Machine-learning estimates, not calculations

When Ni migration by the interstitial mechanism in Cu2O (Pn-3m) (cuprite, charge +2) is calculated with estimated HSE06, the migration barrier is 0.52 eV.